# A fitted model's guesses for real and hypothetical materials (not first-principles results)

According to ML-RPBE, a (1 0 0) slab of monoclinic Y$_{2}$ScIn in P2$_{1}$/m has an E$_{ads}$(O) from RPBE of -3.35 eV.